Note: every value here is a machine-learned estimate of the named method's result; none was calculated or measured. Some random noise has been added.

Based on surrogate r2SCAN, the relaxed separation energy per unit area for TiN(001) bonded to zinc blende-type SiC(110) with 7.5 Zr atoms per square nanometre in between (remark: not checked against measurements) is estimated at 2.1 J/m2.
We consider the Ni(111)-on-wurtzite-type AlN(10-10) interface carrying N at 0.12 monolayer coverage (remark: not checked against measurements), for which the surrogate r2SCAN relaxed work of separation is about 1.93 J/m².
In surrogate HSE06, the sequential binding energy (energy with which the preformed neutral cluster holds one further neutral interstitial) associated with the defect in germanium made by adding an interstitial Li atom to a vacant site bordered by three In in substitutional positions is 1.2 eV.
The table lists the surrogate HSE06 neutral-interstitial binding energy for the Ni_i defect held at a single C3V defect in silicon as about 2.1 eV.
Result for Y substituting for Si paired with the S_Ge substitutional defect at nearest-neighbour distance in SiGe (F-43m) (remark: all defects neutral), surrogate HSE06 level, defect-defect binding energy: about 3.0 eV.
The surrogate HSE06 result for the association energy (energy released on pairing, with all species neutral) of the first-neighbour pair formed by the Cr_i defect and a substitutional Se atom in Si is 0.4 eV.
For the HfGe (FeB type)/Si(001) heterointerface hosting the Ta_i defect (remark: an idealized interface), the surrogate r2SCAN energy of segregation (dopant at the optimal interface site minus dopant in the semiconductor) is -3.2 eV.
The surrogate r2SCAN+rVV10 prediction for the separation energy per unit area (after relaxation, impurity kept on the side that minimizes the energy) of Mo(110) deposited over C at 0.42 monolayer coverage on V-ended A15-type V3Si(001) (remark: this method has passed no lab check, and failed one on pairs that react) is 4.5 J/m2.
If surrogate HSE06 is used for the Pd interstitial bound to the In3V cluster in germanium (remark: all defects neutral), the resulting interstitial trapping energy is 1.8 eV.
The surrogate r2SCAN result for the dopant segregation energy of substitutional Mg in the interfacial region of BaSi6/Si(001) (remark: an idealized interface) is -2.67 eV.
The surrogate HSE06 result for the defect-pair binding energy (all species neutral, positive for attraction) of Sb on the Si sublattice immediately neighbouring Ru occupying one Si site in Si (Fd-3m) is 1.5 eV.
Q: What is the surrogate HSE06 incremental interstitial binding energy for an interstitial Na atom added to the dopant-decorated vacancy Be4V in Si (Fd-3m) (remark: all defects neutral)? A: 2.8 eV.
For an interstitial Ni atom and a single Fe atom replacing Si on neighbouring sites in SiGe, ordered as zinc blende (the real alloy is random), the complex binding energy (sum of the two neutral formation energies minus that of the neutral pair) at the surrogate HSE06 level of theory is 1.6 eV.
The surrogate HSE06 number for the pair binding energy of a defect pair in SiGe (F-43m) with Bi substituting for Ge next to the Ru interstitial (remark: all defects neutral) is 0.2 eV.
This section concerns an extra Cr atom between lattice sites paired with Ag at a site normally held by Ge at nearest-neighbour distance in SiGe (F-43m) (remark: all defects neutral), whose pair binding energy in surrogate HSE06 is 2.0 eV.
For the work of separation (relaxed separated slabs minus the joined interface, per unit area, with the impurity on its preferred side) for Ta(110) in contact with In2O3(110) (bixbyite structure) across an interface containing S impurities at 8.3e14 cm⁻² (remark: this method failed a lab check: a work of adhesion's change between two substrates), the surrogate r2SCAN+rVV10 value is 1.1 J/m².
